Learned estimates of DFT results for materials that may not exist:

| Formula | Functional | Remark | Mean cationic coordination number ⟨CN⟩ |
|---|---|---|---|
| amorphous Y77Cu23 oxide | ML-r²SCAN+rVV10 | a learned potential made the glass | 5.77 |
| a-TiSiOxNy (Ti:Si = 68:32, O:N = 67:33) | ML-r²SCAN+rVV10 | a learned potential made the glass | 4.85 |